{"formula": "In0.0625Ga0.9375As/GaAs0.5625Sb0.4375 on AlP0.75Sb0.25(001)", "xc": "ML-HSE06+SOC", "remark": "this method failed a lab check", "VBO (In0.0625Ga0.9375As relative to GaAs0.5625Sb0.4375) [eV]": -0.56}